# A fitted model's guesses for known or invented materials (not first-principles results)

Crystal; Space group; Case; Method; Remark; Result
amorphous P₁₈C₇₆N₆ (at.%, 2.865 g/cc); -; -; ML-r²SCAN+rVV10; a learned potential made the glass; modulus of elasticity 398 GPa
BL GeS₂; -; -; ML-r²SCAN+rVV10; this method failed a lab check; reversible work of separation per unit interface area 0.243 J/m²
CaZn₂As₂; P3̄m1; Ca vacancy defect (Vac_{Ca}); ML-r²SCAN with HSE06 band edges; further charges may be stable; (0/-) charge transition level above the VBM 0.02 eV
K₂SO₄ (dipotassium sulfate); Pnma; (001) slab; ML-r²SCAN; -; surface energy per unit area 0.32 J/m²
Ba₃Sc₂O₇; I4/mmm; -; ML-HSE06; -; estimated E_gap 0.00 eV
Be₈BPO₆N₄; P2₁; -; ML-r²SCAN+rVV10; -; me* 0.63 m₀
YGa₂(0001)/AlGaN₂(100) [wurtzite (11-20)]; -; -; ML-r²SCAN+rVV10; this method failed a lab check; work of separation (WoS) 2.57 J/m²
LiGaO₂ (lithium metagallate); R3̄m; (101̄4) slab, from the bulk band edges; ML-HSE06; -; ionisation energy 7.12 eV